Task: estimate the ML-r2SCAN+rVV10 and r2SCAN result for LiAt (lithium astatide) (P6_3mc).
Answer: hydrostatic piezoelectric strain coefficient (magnitude) 1.24 pC/N

Task: estimate the ML-r2SCAN+rVV10 and r2SCAN result for BiGaAlSb3 (Imm2).
Answer: hydrostatic piezoelectric strain coefficient (magnitude) 2.05 pC/N

Q: What does ML-r²SCAN give for Y2WO6 (yttrium oxytungstate) (P2_12_12_1)?
A: The hydrostatic piezoelectric strain coefficient (magnitude) is 0.03 pC/N.

Q: What does ML-r2SCAN+rVV10 and r2SCAN give for PrCaPTe (R3m)?
A: The hydrostatic piezoelectric strain coefficient (magnitude) is 0.73 pC/N.

Task: estimate the ML-r2SCAN+rVV10 and r2SCAN result for SbAlO3 (Cc).
Answer: hydrostatic piezoelectric strain coefficient (magnitude) 27.63 pC/N

Q: What does ML-r²SCAN give for Mg2HgZn2S5 (I-4m2)?
A: The hydrostatic piezoelectric strain coefficient (magnitude) is 0.07 pC/N.

Q: What does ML-r²SCAN give for PbBeLi2S4 (I-42m)?
A: The hydrostatic piezoelectric strain coefficient (magnitude) is 0.06 pC/N.

Task: estimate the ML-r²SCAN result for KNiReO6 (P312).
Answer: hydrostatic piezoelectric strain coefficient (magnitude) 0.00 pC/N

Q: What does ML-r²SCAN give for Zn2SiO4 (zinc silicate) (I-42d)?
A: The hydrostatic piezoelectric strain coefficient (magnitude) is 0.03 pC/N.

Task: estimate the ML-r²SCAN result for Mg3TeSe3Cl (R3m).
Answer: hydrostatic piezoelectric strain coefficient (magnitude) 2.38 pC/N

Q: What does ML-r2SCAN+rVV10 and r2SCAN give for Sr2TeS (Cm)?
A: The hydrostatic piezoelectric strain coefficient (magnitude) is 1.15 pC/N.

Task: estimate the ML-r2SCAN+rVV10 and r2SCAN result for ordered Sn0.5Ge0.5S2 (P-42c).
Answer: hydrostatic piezoelectric strain coefficient (magnitude) 0.00 pC/N

Q: What does ML-r2SCAN+rVV10 and r2SCAN give for Ag2ZnI4 (silver tetraiodozincate) (Pmn2_1)?
A: The hydrostatic piezoelectric strain coefficient (magnitude) is 1.10 pC/N.

Q: What does ML-r²SCAN give for TaBaAsO6 (P312)?
A: The hydrostatic piezoelectric strain coefficient (magnitude) is 0.00 pC/N.

Task: estimate the ML-r²SCAN result for Al5AgS8 (F-43m).
Answer: hydrostatic piezoelectric strain coefficient (magnitude) 0.00 pC/N

Q: What does ML-r2SCAN+rVV10 and r2SCAN give for Ga2SiTe (I-42d)?
A: The hydrostatic piezoelectric strain coefficient (magnitude) is 0.02 pC/N.

Task: estimate the ML-r²SCAN result for RbLi3(NH2)4 (I-4).
Answer: hydrostatic piezoelectric strain coefficient (magnitude) 0.00 pC/N

Q: What does ML-r2SCAN+rVV10 and r2SCAN give for NaBr (sodium bromide) (P6_3mc)?
A: The hydrostatic piezoelectric strain coefficient (magnitude) is 2.81 pC/N.

Q: What does ML-r2SCAN+rVV10 and r2SCAN give for ZnLa2Se2S2 (C2)?
A: The hydrostatic piezoelectric strain coefficient (magnitude) is 1.88 pC/N.

Task: estimate the ML-r2SCAN+rVV10 and r2SCAN result for HgAg2GeTe2S2 (C2).
Answer: hydrostatic piezoelectric strain coefficient (magnitude) 5.61 pC/N

Task: estimate the ML-r2SCAN+rVV10 and r2SCAN result for ordered CaMgTe0.5SeS0.5 (P2).
Answer: hydrostatic piezoelectric strain coefficient (magnitude) 1.19 pC/N

Task: estimate the ML-r²SCAN result for Rh2RuSnZn2Ta2 (F-43m).
Answer: hydrostatic piezoelectric strain coefficient (magnitude) 0.07 pC/N

Task: estimate the ML-r2SCAN+U and HSE06 result for ordered SrGa0.5Al1.5O4 (P2_1).
Answer: hydrostatic piezoelectric strain coefficient (magnitude) 2.67 pC/N

Task: estimate the ML-r2SCAN+rVV10 and r2SCAN result for GaBi3Te6 (R3m).
Answer: hydrostatic piezoelectric strain coefficient (magnitude) 17.11 pC/N

Q: What does ML-r²SCAN give for WScGdSe3O3 (P2_12_12_1)?
A: The hydrostatic piezoelectric strain coefficient (magnitude) is 0.27 pC/N.

Task: estimate the ML-r²SCAN result for CdCu2GeSeS3 (Cm).
Answer: hydrostatic piezoelectric strain coefficient (magnitude) 0.44 pC/N

Task: estimate the ML-r2SCAN+U and HSE06 result for Cr2MgSeS3 (Cm).
Answer: hydrostatic piezoelectric strain coefficient (magnitude) 0.59 pC/N

Q: What does ML-r²SCAN give for Ga14Ca11O32 (C2)?
A: The hydrostatic piezoelectric strain coefficient (magnitude) is 0.13 pC/N.

Task: estimate the ML-r2SCAN+rVV10 and r2SCAN result for Au2GeO3 (Cmc21).
Answer: hydrostatic piezoelectric strain coefficient (magnitude) 5.30 pC/N

Q: What does ML-r2SCAN+U and HSE06 give for NiCaMnGaO5 (C2)?
A: The hydrostatic piezoelectric strain coefficient (magnitude) is 1.38 pC/N.

Task: estimate the ML-r2SCAN+rVV10 and r2SCAN result for TeS (P1).
Answer: hydrostatic piezoelectric strain coefficient (magnitude) 37.04 pC/N

Task: estimate the ML-r²SCAN result for ordered In0.25Ga0.75N (Cm).
Answer: hydrostatic piezoelectric strain coefficient (magnitude) 0.30 pC/N